Calculated results with some random noise added

## monoclinic hafnium dioxide, S–N defect pair (S_O–N_i)
approximate HSE06 hybrid DFT results
remark: S_O–N_i(-1) can rearrange into a lower defect; S_O–N_i(-3) may not be converged; S_O–N_i can rearrange into a lower defect; a level of S_O–N_i may be missing
trap level Et − Ev (−/3−): 3.55 eV

## 4H-silicon carbide (P63mc), F–vacancy defect pair (F_C–v_C)
approximate HSE06 hybrid DFT results
trap level Et − Ev (3+/2+): 0.69 eV

## GaN (gallium(III) nitride), F–S defect pair (F_N–S_N)
approximate HSE06 hybrid DFT results
trap level Et − Ev (3+/+): 1.98 eV

## Si (silicon), Au–C defect pair (Au_Si–C_Si)
approximate HSE06 hybrid DFT results
trap level Et − Ev (0/−): 0.78 eV